Surrogate-model predictions

tetragonal W5Si3 (100)/orthorhombic Ca2Sn (100) junction / ML-r²SCAN+rVV10 (remark: this method failed a lab check: work of separation) / W_sep 2.06 J/m2
tetragonal SrGa4 (103)/tetragonal RbN3 (112) junction / ML-r²SCAN+rVV10 (remark: this method failed a lab check: work of separation) / W_sep 0.44 J/m2